Machine-learning estimates, not calculations

α-Ga (001) deposited on trigonal BaMg₂P₂ (0001) was studied in surrogate r²SCAN+rVV10 (remark: this method failed a lab check: work of separation), where its interfacial work of separation equals 1.27 J m-2.
Within surrogate r²SCAN+rVV10, tetragonal Zr₂Si (001) deposited on fcc Al (111) is found to have an interfacial work of separation of 3.49 J m-2.
Within surrogate r²SCAN+rVV10, Cmcm CaAg(010) on P-3m1 CaZn2As2(10-11) (remark: this method failed a lab check: work of separation) is found to have an interfacial work of separation of 1.02 J m-2.
Within surrogate r²SCAN+rVV10, the Tl (0001)–WC-terminated W₂C (110) (ζ-Fe2N type) interface (remark: this method has passed no lab check, and failed one on pairs that react) is found to have an interfacial work of separation of 1.73 J m-2.
fcc Cu (110) deposited on cubic NiAl (110) was studied in surrogate r²SCAN+rVV10, where its interfacial work of separation equals 3.12 J m-2.
Fm-3m Cu(111) on P6/mmm LaGa2(10-12) was studied in surrogate r²SCAN+rVV10, where its interfacial work of separation equals 2.26 J m-2.
Within surrogate r²SCAN+rVV10, fcc Ac (111) deposited on cubic InP (111)B (remark: this method failed a lab check: work of separation) is found to have an interfacial work of separation of 2.42 J m-2.
P63/mmc Re(0001) on Fd-3m TiW(100) [bcc (100)] was studied in surrogate r²SCAN+rVV10, where its interfacial work of separation equals 4.85 J m-2.
Within surrogate r²SCAN+rVV10, cubic SrTiO₃ (100) deposited on tetragonal AlGaAs₂ (112) [zincblende (110)] is found to have an interfacial work of separation of 0.91 J m-2.
orthorhombic ScSi (001) deposited on cubic KMgF₃ (100) was studied in surrogate r²SCAN+rVV10 (remark: this method failed a lab check: work of separation), where its interfacial work of separation equals 0.61 J m-2.
P4/mmm TiAlN2(110) [rock salt (100)] on Fm-3m Cu(111) was studied in surrogate r²SCAN+rVV10, where its interfacial work of separation equals 1.89 J m-2.
Within surrogate r²SCAN+rVV10, 1T'-MoTe₂ (001) deposited on hexagonal MnSb (101̄1) is found to have an interfacial work of separation of 0.74 J m-2.